Estimated by a model fitted to DFT

Task: estimate the estimated HSE06 result for a V_Si vacancy beside N replacing an O atom in sinoite (Si2N2O).
Answer: binding energy of the complex formed via N_O(-1) + v_Si(0) → N_O–v_Si(-1) 1.84 eV

Q: What does surrogate HSE06 give for one P atom in place of a host Si atom adjacent to an extra Ni atom between lattice sites in zinc-blende SiGe (an ordered alloy)?
A: The pair binding energy (P_Si(+1) + Ni_i(0) + e⁻ → P_Si–Ni_i(0)) is 0.1 eV.